Sr4RhNbO8 [Cmmm] | ML-DFT (r2SCAN) | static dielectric constant 20.0
Ta3B4/AlGaAs2(001) | ML-DFT (r2SCAN) | interface energy 1.77 J/m²
CsTmS2 [P63/mmc], missing S atom | ML-hybrid DFT (HSE06) (remark: further charges may be stable; 4f levels left out) | transition level above valence band (0/-1) 3.39 eV
a-Zr0.6Y0.4O1.8/tungsten disulfide monolayer | ML-r²SCAN with hybrid band edges (remark: a learned potential made the glass; this method failed a lab check) | electron barrier 2.28 eV
Ti3Cu4/gallium nitride (10-10) | ML-DFT (r2SCAN) | interface energy -0.32 J/m²
LaAuGa [F-43m] | ML-DFT (r2SCAN) (remark: without LO-TO splitting) | highest zone-center phonon frequency 140 cm⁻¹
Li14Sc5Te7S2 [Cm] | ML-DFT (r2SCAN) | estimated band gap 0.00 eV
HfTiRh2(10-14) [R-3m] | an ML model of the study of adsorption in HSE06+D4 (starting from r²SCAN's structures) | adsorption energy of S by HSE06+D4 -3.06 eV